A fitted model's guesses (not simulated directly):

Compound	Space group	Case	Method	Remark	Result
PtTe–Si(110) interface, with segregated Te	-	-	ML-r2SCAN with HSE06 band edges	this method failed a lab check	Schottky barrier height for electrons 0.42 eV
Ta3Si on amorphous HfSiO4 with 7 O/nm² between them	-	-	ML-r2SCAN	a learned potential made the glass; this method failed a lab check	EWF 4.46 eV
monoclinic CaYNiTaO6	Pc, monoclinic	-	ML-r2SCAN+U	-	incompressibility 172 GPa
R-3m LiPb(11-20) contact on P6_3mc AlN(0001)B, fit 3	-	-	ML-r2SCAN+rVV10 with HSE06 band edges	this method failed a lab check	Schottky barrier height for electrons 2.44 eV
Pd3CrS4	P-43m	-	ML-HSE06	-	predicted band gap 0.00 eV
YB12–CdSe(000-1) interface	-	-	ML-r2SCAN	-	γ_int 1.29 J m-2
monolayer TiS3 on Os(10-10)	-	-	ML-r2SCAN+rVV10 with HSE06 band edges	this method failed a lab check	Schottky barrier height for electrons 0.08 eV
crystalline Hf3AlN4 on amorphous ZrO2	-	-	ML-r2SCAN	a learned potential made the glass	unrelaxed work of separation 2.23 J m-2
hexagonal LuPdP	P6_3/mmc, hexagonal	-	ML-HSE06	-	predicted band gap 0.00 eV
triclinic C13H20N2O	P-1, triclinic	-	ML-r2SCAN+rVV10	-	ΔHf -0.15 eV per atom
monoclinic Ti6Sn7O26	P2_1, monoclinic	(102) surface, from the bulk band edges	ML-HSE06	-	ionisation energy 8.67 eV
RuGa–Cd2SeTe(001) interface	-	-	ML-r2SCAN	-	γ_int 0.76 J m-2
amorphous Ti46Mg34W20 oxide	-	-	ML-r2SCAN	a learned potential made the glass	ε(0) 18.3
tetragonal Pd2TiSb	P4/mmm, tetragonal	-	ML-r2SCAN	-	incompressibility 143 GPa
orthorhombic Sr3Ti4Sn2O13	P222, orthorhombic	-	ML-r2SCAN	-	ΔHf -2.99 eV per atom
junction between GaAs0.6875P0.3125 and AlAs, coherently strained to (110)-oriented GaAs	-	-	ML-HSE06+SOC	this method failed a lab check	band offset VBM(first layer) − VBM(second layer) 0.48 eV